Properties predicted by machine learning (not simulated directly).

crystal  space group  case  functional  surface energy [J/m²]
In₈NiRh₇  Pm-3m, no. 221  (211) face  ML-r²SCAN  1.32
LaSnBi  Cmcm  (151) surface  ML-r²SCAN+rVV10  0.94
Mg₃Zr₃Al₆In₅Au₄  Amm2, no. 38  (100) face  ML-r²SCAN  0.90
YIn₅As₆  Cm, no. 8  (11-1) face  ML-r²SCAN  0.56